Estimates for ideal, clean interfaces

Crystal & Functional & Remark & Result \\
\hline
titanium nitride (110) with a scandium (0001) overlayer & ML-estimated r2SCAN+rVV10 & this method has passed no lab check, and failed one on pairs that react & work of interfacial separation per unit area 4.05 J m-2 \\
Fm-3m Pt(100) on Pm-3m NdHg(111) & ML-estimated r2SCAN+rVV10 & - & interface separation energy 4.21 J m-2 \\
cubic zirconium dodecaboride (100) deposited on cubic niobium-tin (100) & ML-estimated r2SCAN+rVV10 & - & interface separation energy 5.01 J m-2 \\
cubic ruthenium aluminide (110) deposited on tetragonal lanthanum oxytelluride (102) & ML-estimated r2SCAN+rVV10 & this method failed a lab check: work of separation & interface separation energy 1.13 J m-2 \\
dinickel silicide (100) with a Cu3Au (111) overlayer & ML-estimated r2SCAN+rVV10 & this method has passed no lab check, and failed one on pairs that react & work of interfacial separation per unit area 3 J m-2 \\
B2 TiTc (100) deposited on tetragonal titanium trialuminide (001) & ML-estimated r2SCAN+rVV10 & - & interface separation energy 4.6 J m-2 \\
pyrite-type copper disulfide (100) deposited on hexagonal YCu5 (10-10) & ML-estimated r2SCAN+rVV10 & - & interface separation energy 2.84 J m-2 \\
fcc copper (111) deposited on tetragonal zirconium dihydride (112) & ML-estimated r2SCAN+rVV10 & - & interface separation energy 2.4 J m-2 \\
cubic holmium oxide (100) deposited on hexagonal gallium nitride (11-20) & ML-estimated r2SCAN+rVV10 & - & interface separation energy 1.29 J m-2 \\
P63/mmc Mo2GaC(10-12) on R3m NiS(11-20) & ML-estimated r2SCAN+rVV10 & - & interface separation energy 2.08 J m-2 \\
I4/mcm Ta2B(001) on Fm-3m NdN(100) & ML-estimated r2SCAN+rVV10 & this method failed a lab check: work of separation & interface separation energy 2.81 J m-2 \\
orthorhombic hafnium monosilicide (110) deposited on rhombohedral indium fluoride (10-14) & ML-estimated r2SCAN+rVV10 & this method failed a lab check: work of separation & interface separation energy 2.06 J m-2 \\
cubic SrHg (110) deposited on cubic magnesium aluminate (100) & ML-estimated r2SCAN+rVV10 & this method failed a lab check: work of separation & interface separation energy 1.77 J m-2 \\
tetragonal CoPt (100) deposited on monoclinic Sr2Ru3O10 (10-1) & ML-estimated r2SCAN+rVV10 & - & interface separation energy 3.35 J m-2 \\
hexagonal Ta4AlC3 (0001) deposited on FeB-type zirconium monogermanide (010) & ML-estimated r2SCAN+rVV10 & - & interface separation energy 3.7 J m-2 \\
hexagonal BaAg5 (10-10) deposited on monoclinic gallium oxide (100) & ML-estimated r2SCAN+rVV10 & this method failed a lab check: work of separation & interface separation energy 1.22 J m-2 \\
cadmium fluoride (110) with a tantalum (110) overlayer & ML-estimated r2SCAN+rVV10 & this method failed a lab check: a work of adhesion's change between two substrates & work of interfacial separation per unit area 2.68 J m-2 \\
γ′-Cu3Al (001) deposited on cubic V3Sn (110) & ML-estimated r2SCAN+rVV10 & - & interface separation energy 3.83 J m-2 \\
beryllium aluminate (100) with a bismuth (0001) overlayer & ML-estimated r2SCAN+rVV10 & this method failed a lab check: a work of adhesion's change between two substrates & work of interfacial separation per unit area 0.56 J m-2 \\
triclinic Te3SeO8 (001) deposited on orthorhombic potassium peroxide (110) & ML-estimated r2SCAN+rVV10 & - & interface separation energy 0.52 J m-2 \\
bcc tungsten (100) deposited on cementite-type Cr3C (010) & ML-estimated r2SCAN+rVV10 & - & interface separation energy 6.52 J m-2 \\
C49 zirconium disilicide (001) deposited on C15 HfMo2 (110) & ML-estimated r2SCAN+rVV10 & - & interface separation energy 4.32 J m-2 \\
cubic niobium monoxide (110) deposited on anti-bixbyite magnesium phosphide (110) & ML-estimated r2SCAN+rVV10 & this method failed a lab check: work of separation & interface separation energy 1.87 J m-2 \\
1T-PtTe2 (0001) deposited on tetragonal hafnium dihydride (101) & ML-estimated r2SCAN+rVV10 & - & interface separation energy 1.03 J m-2 \\